Estimates for ideal, clean interfaces

Crystal, Method, Remark, Result
FeP2(001) [Pnnm]/FeSe2(010) [Pnnm], surrogate r2SCAN+rVV10, -, work per unit area to separate the interface into two free surfaces 1.8 J m⁻²
CaO2(001) [I4/mmm]/Ca2Ta2O7(100) [Fd-3m], surrogate r2SCAN+rVV10, -, work per unit area to separate the interface into two free surfaces 0.94 J m⁻²
TbN(100) [Fm-3m]/Bi2Se3(0001) [R-3m], surrogate r2SCAN+rVV10, -, work per unit area to separate the interface into two free surfaces 0.61 J m⁻²
RuAl(100) [Pm-3m]/Ag2BaGeS4(001) [I-42m], surrogate r2SCAN+rVV10, this method failed a lab check: work of separation, work per unit area to separate the interface into two free surfaces 2.94 J m⁻²
I4/mmm Mn2Au(001) on I-42d AgGaSe2(110), surrogate r2SCAN+rVV10, this method failed a lab check: work of separation, work per unit area to separate the interface into two free surfaces 1.85 J m⁻²
Mo3Si(111) [Pm-3n]/BN(0001) [P63/mmc], surrogate r2SCAN+rVV10, this method failed a lab check: work of separation, work per unit area to separate the interface into two free surfaces 0.87 J m⁻²
Pb(111) [Fm-3m]/ZnV2O6(001) [C2/m], surrogate r2SCAN+rVV10, this method failed a lab check: work of separation, work per unit area to separate the interface into two free surfaces 0.38 J m⁻²
Cr3C2(001) [Pnma]/Ni3Si(100) [Pm-3m], surrogate r2SCAN+rVV10, -, work per unit area to separate the interface into two free surfaces 5.24 J m⁻²
Pd(111) bonded to NiGe(111), surrogate r2SCAN+rVV10, "this method has passed no lab check, and failed one on pairs that react", reversible work per unit area to separate the interface into two free surfaces 3.8 J m⁻²
FePd(001) [P4/mmm]/Ge(100) [Fd-3m], surrogate r2SCAN+rVV10, this method failed a lab check: work of separation, work per unit area to separate the interface into two free surfaces 2.85 J m⁻²
Cd(10-11) [P63/mmc]/Sr2Nb5O9(001) [P4/mmm], surrogate r2SCAN+rVV10, -, work per unit area to separate the interface into two free surfaces 0.96 J m⁻²
Pm-3m HoHg(110) on Fm-3m CaS(100), surrogate r2SCAN+rVV10, this method failed a lab check: work of separation, work per unit area to separate the interface into two free surfaces 0.88 J m⁻²
VN(100) [Fm-3m]/LiAlGe(110) [F-43m], surrogate r2SCAN+rVV10, this method failed a lab check: work of separation, work per unit area to separate the interface into two free surfaces 1.2 J m⁻²
LaGa2(0001) [P6/mmm]/Mg2Si(111) [Fm-3m], surrogate r2SCAN+rVV10, this method failed a lab check: work of separation, work per unit area to separate the interface into two free surfaces 1.78 J m⁻²
Fm-3m K2S(111) on Fdd2 Ag2O3(010), surrogate r2SCAN+rVV10, -, work per unit area to separate the interface into two free surfaces 1.15 J m⁻²
K2O(111) [Fm-3m]/MgB4(100) [Pnma], surrogate r2SCAN+rVV10, -, work per unit area to separate the interface into two free surfaces 1.19 J m⁻²
Ni2Ge(001) [Pnma]/YIr2(100) [Fd-3m], surrogate r2SCAN+rVV10, -, work per unit area to separate the interface into two free surfaces 3.71 J m⁻²
Pnma Cs2S(100) on I41/amd TiO2(112), surrogate r2SCAN+rVV10, -, work per unit area to separate the interface into two free surfaces 0.44 J m⁻²
TiGa3(112) [I4/mmm]/GaP(110) [F-43m], surrogate r2SCAN+rVV10, this method failed a lab check: work of separation, work per unit area to separate the interface into two free surfaces 1.47 J m⁻²
TiW(111) [Fd-3m] [bcc (111)]/InGaZnO4(11-20) [R3m], surrogate r2SCAN+rVV10, this method failed a lab check: work of separation, work per unit area to separate the interface into two free surfaces 3.84 J m⁻²
LuPd(111) [Pm-3m]/ScTe(10-10) [P63/mmc], surrogate r2SCAN+rVV10, -, work per unit area to separate the interface into two free surfaces 1.08 J m⁻²
Pm-3m NbIr3(100) on I4/mcm Hf2Si(211), surrogate r2SCAN+rVV10, -, work per unit area to separate the interface into two free surfaces 5.68 J m⁻²
P63/mmc Ti(0001) on Cc Ga2Se3(010), surrogate r2SCAN+rVV10, this method failed a lab check: work of separation, work per unit area to separate the interface into two free surfaces 2.69 J m⁻²
TiTe2(0001) [P-3m1]/RuB2(110) [Pmmn], surrogate r2SCAN+rVV10, -, work per unit area to separate the interface into two free surfaces 0.88 J m⁻²